Calculated results with some random noise added

With approximate HSE06, we obtain for H_i(+1) in YOF in R-3m (rhombohedral) an energy barrier for diffusion (excluding formation) (within the (0 0 1) plane) of 0.44 eV. With approximate r2SCAN, we obtain for interstitial Br, q = +1 in BN in F-43m (zinc-blende) a migration energy (in all three dimensions) of 5.76 eV.